Surrogate-model predictions

formula, method, remark, work of separation [J/m²]
AgLaOS(001) (P4/nmm) with a Mo2N(100) (I4_1/amd) overlayer, estimated r2SCAN+rVV10, this method failed a lab check: work of separation, 1.83
SiC(110) (F-43m) with a ThIr5(10-10) (P6/mmm) overlayer, estimated r2SCAN+rVV10, this method failed a lab check: work of separation, 3.78
Nb2C(01−12) with a Na(110) overlayer, estimated r2SCAN+rVV10, "this method has passed no lab check, and failed one on pairs that react", 1.13
CaMoO4(101) (I4_1/a) with a W(110) (Im-3m) overlayer, estimated r2SCAN+rVV10, this method failed a lab check: work of separation, 1.06
CaGeN2(100) (I-42d) with a Cu(100) (Fm-3m) overlayer, estimated r2SCAN+rVV10, this method failed a lab check: work of separation, 2.23
Pbcn Mo2C(010) on Fm-3m ZrN(100), estimated r2SCAN+rVV10, -, 3.04
Hf(10-10) (P6_3/mmc) with a Co(100) (Fm-3m) overlayer, estimated r2SCAN+rVV10, -, 4.64
Cs2TeCl6(110) (Fm-3m) with a Rh(110) (Fm-3m) overlayer, estimated r2SCAN+rVV10, this method failed a lab check: work of separation, 0.61
B-terminated MgB2(0001) with an Au(001) overlayer, estimated r2SCAN+rVV10, "this method has passed no lab check, and failed one on pairs that react", 2.88
MoSe2(0001) (P6_3/mmc) with a NbAu2(11-20) (P6/mmm) overlayer, estimated r2SCAN+rVV10, this method failed a lab check: work of separation, 1.17
TiH2(101) (I4/mmm) with a Ti2C(111) (Fd-3m) overlayer, estimated r2SCAN+rVV10, -, 3.93
Sn(100) on Zr-ended SrZrO3(101) (orthorhombic perovskite structure), estimated r2SCAN+rVV10, this method failed a lab check: a work of adhesion's change between two substrates, 0.67
Im-3m K(111) on P-3m1 SiTe2(0001), estimated r2SCAN+rVV10, -, 1.01
Cu3TaSe4(100) (P-43m) with a Cu2HgGeS4(001) (I-42m) overlayer, estimated r2SCAN+rVV10, -, 0.71
Ti2InN(0001) (P6_3/mmc) with a PdSi(011) (Pnma) overlayer, estimated r2SCAN+rVV10, -, 3.89
P63/mmc NbSe2(0001) on I4/m Zr5Te4(110), estimated r2SCAN+rVV10, -, 1.03